Surrogate-model predictions for known or invented materials

We ran ML-r²SCAN+rVV10 on manganese gallium selenide (MnGaSe3) (C2/m, No. 12) and found that its formation enthalpy is -0.67 eV per atom. We ran ML-r²SCAN+rVV10 on the Tl(0001)/rhombohedral trifluoride-structured AlF3(01−12) interface (remark: this method failed a lab check) and found that its work of separation is 0.27 J m⁻². When Al10Hg5Te12Se8 (P-1) is calculated with ML-r²SCAN+rVV10, the average electron effective mass is 0.31 mₑ. We ran ML-r2SCAN on Ag2HgGeTe4 (I-42m) and found that its high-frequency dielectric constant ε∞ (r2SCAN) is 14.8. We ran ML-r2SCAN on ErSnNi (P-62m) and found that its formation enthalpy is -0.70 eV per atom. When Ge8Se7Te (P-1, No. 2) is calculated with ML-r²SCAN+D4, the direction-averaged phonon thermal conductivity of the isotopically pure crystal at 300 K from the Boltzmann transport equation with r2SCAN is 3.3 W/(m K). When Al0.9375Ga0.0625As0.375Sb0.625/In0.4375Al0.5Ga0.0625As0.75Sb0.25 on GaSb(001) is calculated with ML-HSE06 + SOC (remark: this method failed a lab check), the conduction band offset Ec(In0.4375Al0.5Ga0.0625As0.75Sb0.25) − Ec(Al0.9375Ga0.0625As0.375Sb0.625) is -0.47 eV. When the (100) surface of Ga2SiO5 (P21/m) (from the bulk band edges) is calculated with ML-HSE06, the VBM depth below vacuum is 9.22 eV. We ran ML-HSE06 on YMo(PO4)2 (Cmmm, No. 65) and found that its ion-clamped dielectric constant is 3.14. When the Cr-Ni compound CrNi (P4/mbm, No. 127) is calculated with ML-r2SCAN (remark: without LO-TO splitting), the highest optical phonon frequency at Γ is 278 cm-1. When molybdenum containing dissolved fluorine at 550 kelvin is calculated with ML-r2SCAN, the free energy of grain boundary segregation is -2.70 eV. When Pb(111) on Sr-ended SrHfO3(101) (orthorhombic perovskite structure) is calculated with ML-r²SCAN+rVV10 (remark: this method failed a lab check), the work of separation is 0.56 J m⁻². We ran ML-r²SCAN+rVV10 on a c-BN(100)/cubic KBr(100) junction (remark: this method failed a lab check) and found that its work of separation is 0.32 J m⁻². We ran ML-r2SCAN on the zinc–phosphorus anti-site defect pair in P21Zn2B6 (Fm-3m, No. 225) (charge: 0) and found that its energy cost of swapping two nearby atoms is 1.66 eV. We ran ML-r2SCAN on a (210) slab of dysprosium niobium carbide (Dy3NbC) (Pm-3m, No. 221) and found that its surface energy σ is 1.33 J m⁻². When lithium manganese sulfide (LiMnS2) (Pnnm, No. 58) is calculated with ML-r²SCAN and HSE06, the total (electronic + ionic) dielectric constant is 19.9. We ran ML-HSE06 on an Ag vacancy defect in silver indium selenide (AgInSe2) (I-42d, No. 122) (remark: further charges may be stable) and found that its acceptor ionization energy (0/-1) is 0.04 eV. We ran ML-r2SCAN on the Ca-Ga-Al compound Ca3Ga8Al3 (R3, No. 146) and found that its free-carrier plasma frequency is 4.35 eV. We ran ML-r²SCAN+rVV10 with HSE06 band edges on Fm-3m CaF2(111) on R-3m B6As(10-11), fit 3 and found that its valence band offset Ev(CaF2) − Ev(B6As) is -3.90 eV. When the 1L MoSi2N4/Pt(110) interface is calculated with ML-r²SCAN+rVV10, the unrelaxed separation energy per unit area is 0.72 J m⁻². We ran ML-HSE06 on Rb4TeSe5 (I4/m, No. 87) and found that its estimated bandgap is 1.44 eV. We ran ML-r2SCAN on TiTa3Ga2N2 (P3m1) and found that its free-carrier plasma frequency is 4.39 eV. When antisite S on the Rh sublattice in TlRhGeS4 (R-3, No. 148) is calculated with ML-r²SCAN+rVV10 with HSE06 band edges (remark: further charges may be stable), the (+1/0) CTL above the VBM is 0.73 eV. We ran ML-r²SCAN+rVV10 with HSE06 band edges on I4/m Ta4N5(100) on Fm-3m BaF2(111), fit 3 (remark: this method failed a lab check) and found that its φBn is 1.79 eV. We ran ML-r²SCAN+rVV10 on glassy Si7P10Te29Se54 (at.%) (remark: a learned potential made the glass) and found that its tensile modulus is 15.3 GPa. We ran ML-r²SCAN with HSE06's shift on glassy SnO2–In2O3–ZnO (62.5 mol% SnO2, 25 mol% In2O3, 12.5 mol% ZnO) (remark: a learned potential made the glass; this method failed a lab check) and found that its estimated optical band gap Eg from the Tauc plot is 2.09 eV. We ran ML-r²SCAN+rVV10 on CdZn3(CN2)4 (C2, No. 5) and found that its average electron effective mass is 0.75 mₑ. We ran ML-r²SCAN+rVV10 with HSE06 band edges on P42/mnm MgF2(110) on Fd-3m Ge(110), fit 2 and found that its valence band offset Ev(MgF2) − Ev(Ge) is -6.76 eV. We ran ML-r2SCAN on MnZn5Ga4Te8S4 (C2) (temperature: 300) and found that its direction-averaged phonon thermal conductivity of the isotopically pure crystal at 300 K from the Boltzmann transport equation with r2SCAN is 6.2 W/(m K). When a (100) slab of hafnium manganese antimonide (Hf3MnSb7) (Pnma, No. 62) is calculated with ML-RPBE, the OH adsorption energy (RPBE) is -1.13 eV. When an Yb3Ge5/AlP(110) stack is calculated with ML-r2SCAN, the energy per unit interface area is 0.37 J m⁻². We ran ML-HSE06, on the structure from r²SCAN+U on Na4MgFe3(PO4)4 (P-1) and found that its ion-clamped dielectric constant is 2.71.